1. Y₃Mg₃PdCuLa (space group P-6): ML-DFT-r2SCAN lowest plasmon 11.6 eV